Q: What does ML-r²SCAN+rVV10 with HSE06 band edges give for C2/c BiO2(100) on P2/c Lu2WO6(001)?
A: The band offset VBM(BiO2) − VBM(Lu2WO6) is 0.48 eV.

Task: estimate the ML-DFT-HSE06 result for interstitial S in Ge3N4 in P63/m (remark: further charges may be stable).
Answer: (+1/0) donor level above the valence band 1.46 eV

Task: estimate the ML-DFT-HSE06 result for IAuCoGaO4 in P2/m.
Answer: estimated band gap 1.03 eV

Q: What does ML-r²SCAN+rVV10 with HSE06 band edges give for Fm-3m Ag(111) on Pnnm In4Se3(010) (remark: this method failed a lab check)?
A: The n-type Schottky barrier is 0.12 eV.

Task: estimate the ML-HSE06 + SOC result for Al0.6875Ga0.3125As0.1875Sb0.8125/In0.4375Al0.5625As on InP(001) (remark: this method failed a lab check).
Answer: band offset VBM(Al0.6875Ga0.3125As0.1875Sb0.8125) − VBM(In0.4375Al0.5625As) 0.75 eV

Task: estimate the ML-DFT-r2SCAN result for MgSc3Zn2Ga3 in P-3m1, No. 164.
Answer: unscreened plasma frequency 2.85 eV

Q: What does ML-DFT-r2SCAN give for Ga5Sb4Te in Immm, No. 71?
A: The modulus of elasticity in shear is 31.2 GPa.

Q: What does ML-r²SCAN with HSE06 band edges give for a Zn vacancy defect in ZnP2O6 in Pbcn, No. 60 (growth conditions giving the lowest defect formation energy) (remark: further charges may be stable)?
A: The formation energy with the Fermi level at midgap is 0.47 eV.

Task: estimate the ML-RPBE result for the (100) surface of CaCo2Ge2 in I4/mmm.
Answer: E_ads(C) from RPBE 2.30 eV

Task: estimate the ML-DFT-r2SCAN result for PdCoO2 deposited on AlN (0001).
Answer: interfacial energy σ -3.84 J/m²

Q: What does ML-DFT-r2SCAN give for the (11-1) surface of Mg2Ge2AsP3 in C2?
A: The IP is 5.41 eV.

Task: estimate the ML-r²SCAN+rVV10 result for Th3Zr3As4S6 in C2, No. 5.
Answer: formation energy per atom -1.74 eV/atom

Q: What does ML-DFT-r2SCAN give for ScTiSbO6 in Cm, No. 8?
A: The modulus of elasticity in shear is 89 GPa.

Q: What does ML-DFT-r2SCAN give for LiMn2Ni2 in I4/mmm, No. 139?
A: The modulus of elasticity in shear is 47.2 GPa.

Q: What does ML-r²SCAN+rVV10 give for a dilute Si solute in As in R-3m?
A: The solution energy E_sol (elemental solute reference) is 0.36 eV.

Task: estimate the ML model of the study of adsorption in HSE06 (starting from r²SCAN's structures) result for the (01-12) surface of Pt2Cu2Fe in P-3m1.
Answer: E_ads(H) from HSE06 -0.60 eV